These calculated values have been blurred a little, so none is exact.

If you need the migration barrier in all three dimensions for migration of the gold interstitial in cubic AlAs (F-43m, zinc-blende, q=-1), approximate hybrid DFT (HSE06) gives 0.79 eV.
System: Pd migration by the vacancy mechanism in NiSi2 (Fm-3m, fluorite-type, on Ni's site, paired with a vacancy of Ni) (remark: In r2SCAN the search met a form with two or more host atoms on other elements' sites, 2.0 eV under the path's top); functional: approximate DFT (r2SCAN); migration barrier in all three dimensions: about 3.06 eV.
Next is migration of the La_{Ga}–V_{Ga} pair in hexagonal GaN (P63mc, wurtzite, q=-3), where approximate hybrid DFT (HSE06) puts the migration barrier within the (0 0 1) plane at about 3.2 eV.
The predicted migration barrier in all three dimensions for migration of the Cd_{Ca}–V_{Ca} pair in cubic CaF2 (Fm-3m, fluorite-type, q=-2), using approximate hybrid DFT (HSE06), is about 2.28 eV.
Question: For migration of the argon interstitial in cubic MgO (Fm-3m, rock-salt, q=0), what is the migration barrier in all three dimensions in approximate hybrid DFT (HSE06)? Answer: 0.45 eV.
We report the approximate DFT (r2SCAN) migration barrier within the (0 0 1) plane for vanadium migration by the interstitial mechanism in WSe2 (P63/mmc, bulk 2H, charge +2, unpaired electrons: 3) (remark: r2SCAN's barrier changed by -0.15 eV from the smaller supercell to the larger, so it may not be converged in the cell's size; In r2SCAN, at the lowest form or the saddle, the supercell's whole layers have slid past each other by 0.3 Å, which one atom in a real crystal can't cause, so the real barrier may differ) as 1.23 eV.
Density functional theory with approximate DFT (r2SCAN) puts the migration barrier in all three dimensions for migration of the tin interstitial in cubic Ge (Fd-3m, diamond-cubic, q=+2) at 1.45 eV.
When migration of the manganese interstitial in hexagonal AlN (P63mc, wurtzite, q=+2, unpaired electrons: 5) is treated with approximate hybrid DFT (HSE06), the migration barrier within the (0 0 1) plane is 1.52 eV.
We report the approximate DFT (r2SCAN) migration barrier in all three dimensions for migration of the In_{Sc}–V_{Sc} pair in cubic Sc2O3 (Ia-3, bixbyite, q=-3) as about 2.2 eV.
Approximate DFT (r2SCAN) | Sb migration by the interstitial mechanism in GaAs (F-43m, zinc-blende, charge +1) | migration barrier in all three dimensions | about 0.6 eV
For Cu migration by the interstitial mechanism in WSe2 (P63/mmc, bulk 2H, charge +1), we find the approximate DFT (r2SCAN) migration barrier within the (0 0 1) plane to be about 1.0 eV.
The approximate hybrid DFT (HSE06) functional places the migration barrier in all three dimensions for Zn migration by the interstitial mechanism in GaSb (F-43m, zinc-blende, charge 0) (remark: At the lowest form or the saddle a carrier is only weakly bound, and spreads over much of the supercell) at 1.91 eV.
